Estimated by a model fitted to DFT

Compound  Functional  Remark  Work of separation [J/m²]
cubic indium phosphide (100) on a zircon-type calcium chromate (101) substrate  ML-estimated r2SCAN+rVV10  -  0.9
Fd-3m LiGa(110) on Pnma Ni2Ge(001)  ML-estimated r2SCAN+rVV10  -  2.8
δ-Ni₂Si(100) on a monoclinic hafnium triselenide (001) substrate  ML-estimated r2SCAN+rVV10  this method failed a lab check: work of separation  1.5
B2 TiRe(111) on a fluorite-type nickel disilicide (111) substrate  ML-estimated r2SCAN+rVV10  -  4.6